Surrogate-model predictions

Crystal; Symmetry; Case; Theory; Remark; Result
monoclinic InGaZnO4; P2/m; hafnium at the indium position adjacent to arsenic at the indium position, alloy in an ordered configuration; ML-estimated hybrid DFT (HSE06); -; association energy (As_In^{••} + Hf_In^{•} → (As_In-Hf_In)^{•••}, energy cost of separating the pair) -0.34 eV
zinc blende GaAs; F-43m; iron in an interstitial position adjacent to lanthanum at the gallium position; ML-estimated hybrid DFT (HSE06); -; association energy (neutral defects, energy cost of separating the pair) 0.17 eV
Al2O3; C2/m; Se migration by the interstitial mechanism, θ-phase, charge 0; ML-estimated hybrid DFT (HSE06); -; migration barrier 0.25 eV
wurtzite AlN; P63mc; Sc on Al's site next to interstitial vanadium (V, which isn't a vacancy); surrogate hybrid DFT (HSE06); -; association energy (Sc_Al^{×} + vanadium_i′ → (Sc_Al-vanadium_i)′, energy cost of separating the pair) 0.85 eV
monoclinic HfO2; P21/c; iron in an interstitial position adjacent to cadmium at the hafnium position; surrogate hybrid DFT (HSE06); shallow levels aren't counted; (+2/+1) level relative to the valence band maximum 1.21 eV
cubic CaF2; Fm-3m; beryllium in an interstitial position adjacent to cadmium at the calcium position; estimated hybrid DFT (HSE06); shallow levels aren't counted; (+2/0) level relative to the valence band maximum 6.33 eV
tetragonal HfSiO4; I41/amd; potassium in an interstitial position adjacent to hydrogen in an interstitial position; ML-estimated hybrid DFT (HSE06); -; association energy (EF at midgap, energy cost of separating the pair) -0.22 eV
cubic InP; F-43m; molybdenum at the indium position adjacent to lithium at the indium position; ML-estimated hybrid DFT (HSE06); shallow levels aren't counted; (0/-1) level relative to the valence band maximum 1.01 eV
TiO2; P42/mnm; Cr migration by the interstitial mechanism, rutile, charge +2; estimated hybrid DFT (HSE06); -; migration barrier 1.21 eV
monoclinic ordered Hf0.5Zr0.5O2; Pc; rhenium at the hafnium position adjacent to boron at the zirconium position, alloy in an ordered configuration; ML-estimated hybrid DFT (HSE06); shallow levels aren't counted; (-2/-3) level relative to the valence band maximum 4.92 eV
4H-SiC; P63mc; Ga on Si's site next to Pd on Si's site; ML-predicted hybrid DFT (HSE06); -; association energy (neutral defects, energy cost of separating the pair) 0.54 eV
cubic C; Fd-3m; oxygen in an interstitial position adjacent to iodine on a lattice site; surrogate hybrid DFT (HSE06); shallow levels aren't counted; (+1/0) level relative to the valence band maximum 2.96 eV
c-Si; -; vanadium on a lattice site adjacent to selenium on a lattice site; estimated hybrid DFT (HSE06); -; association energy (Se_Si^{•} + vanadium_Si^{×} → (Se_Si-vanadium_Si)^{•}, energy cost of separating the pair) 1.49 eV
bixbyite In2O3; -; Ge_i diffusion, q=0; ML-predicted DFT (r2SCAN); -; migration barrier 1.12 eV
MgO; Fm-3m; C migration by the interstitial mechanism, rock-salt, charge -2; ML-predicted hybrid DFT (HSE06); -; migration barrier 2.24 eV
C-type Sc2O3; -; lithium in an interstitial position adjacent to lanthanum at the scandium position; ML-predicted hybrid DFT (HSE06); shallow levels aren't counted; (+2/+1) level relative to the valence band maximum 0.28 eV
hexagonal La2O3; P-3m1; selenium at the oxygen position adjacent to chlorine at the oxygen position; ML-estimated hybrid DFT (HSE06); shallow levels aren't counted; (+7/+5) level relative to the valence band maximum 0.53 eV
wurtzite GaN; P63mc; As on Ga's site next to P on N's site; ML-estimated hybrid DFT (HSE06); -; association energy (EF at the VBM, energy cost of separating the pair) 0.27 eV
tetragonal ZrO2; -; Ru_i diffusion, q=+2; surrogate DFT (r2SCAN); -; migration barrier 2.78 eV
hcp Co; -; diffusion of the Cr_Co-V_Co complex; estimated DFT (r2SCAN); -; migration barrier 0.78 eV
monoclinic Ga2O3; -; zinc at the gallium position adjacent to yttrium at the gallium position; ML-hybrid DFT (HSE06); -; association energy (EF at midgap, energy cost of separating the pair) 0.07 eV
rhombohedral LiTaO3; -; Sr_i diffusion, q=+2; surrogate hybrid DFT (HSE06); -; migration barrier 1.89 eV
zinc blende Si0.5Ge0.5; -; antisite silicon on the germanium sublattice adjacent to lutetium at the silicon position, alloy in an ordered configuration; ML-predicted hybrid DFT (HSE06); shallow levels aren't counted; (0/-1) level relative to the valence band maximum 0.43 eV
tetragonal SnO; -; sulfur at the oxygen position adjacent to rhenium at the tin position; ML-predicted hybrid DFT (HSE06); -; association energy (neutral defects, energy cost of separating the pair) 0.13 eV